AlNiO5P (space group P21/c), (010) slab, from the bulk band edges by ML-hybrid DFT (HSE06) => ionisation energy 9.21 eV